These notes report only estimates from a machine-learned model of what the named methods would give, not calculations or measurements. Some random noise has been added.

Surrogate r2SCAN+rVV10 puts the relaxed work of separation (impurity left on the energetically preferred surface) for the Sn(100)/ZrO2(001) (tetragonal zirconia structure) interface with F at 10.6 atoms per nm² (remark: this method failed a lab check: a work of adhesion's change between two substrates) at 1.47 J/m2.
With the surrogate r2SCAN+rVV10 functional, the relaxed work of separation for the Cu(111)/VB(101) (CrB structure) stack with C at a dose of 8.9e14 cm^-2 between the layers (remark: this method has passed no lab check, and failed one on pairs that react) works out to 2.7 J/m2.
In surrogate r2SCAN+rVV10, the interfacial work of separation associated with Cr(110) on MgO(110) (rock salt structure) with Ti at a coverage of 3/4 ML where the two meet (remark: this method failed a lab check: a work of adhesion's change between two substrates) is 2.4 J/m².
Property: relaxed separation work; system: the Ag(111)/N-ended ε-Fe2N-type Ta2N(11-21) stack with 11.8 Cl atoms per square nanometre between the layers (remark: this method has passed no lab check, and failed one on pairs that react); surrogate r2SCAN+rVV10 value: about 1.5 J/m2.
Applied to Sb(0001) on ZrO2-ended BaZrO3(001) (cubic perovskite structure) with O at 0.38 monolayer coverage between them (remark: not checked against measurements), surrogate r2SCAN gives the work of adhesion (energy per area to part the interface into relaxed surfaces, leaving the impurity where the energy is lower) as about 0.4 J/m2.
Density functional theory with surrogate r2SCAN puts the impurity-modified work of separation for TiAl(101) on ZrO2-ended cubic perovskite-type BaZrO3(001) with B impurities at 8.0e14 cm⁻² where the two meet (remark: not checked against measurements) at 1.1 J/m².
For Bi(0001) on anti-rutile-type Ti2N(111) with a sheet density of 1.3e15 O atoms per cm² where the two meet (remark: this method has passed no lab check, and failed one on pairs that react), the relaxed work of separation at the surrogate r2SCAN+rVV10 level of theory is about 0.46 J/m².
The surrogate r2SCAN functional places the relaxed adhesion energy (work per area to split the interface, minimized over which surface keeps the impurity) for Ru(0001) on CuAl2-type Ni2B(101) with 3.1 atoms of Zr per square nanometre trapped beneath the film (remark: not checked against measurements) at 3.65 J/m².
This section concerns an interface holding 13.9 atoms of Cl per square nanometre between Au(111) and B-type pentoxide-type Nb2O5(111) (remark: not checked against measurements), whose relaxed film-substrate work of separation in surrogate r2SCAN is 0.2 J/m².
Note that the surrogate r2SCAN+rVV10 film-substrate work of separation (including relaxation, with the impurity remaining on the surface where it is more stable) for W-ended WC(0001) (tungsten carbide structure) covered first with 2.3e14 F atoms per square centimetre and then with Sn(100) (remark: this method has passed no lab check, and failed one on pairs that react) is 2.37 J/m².
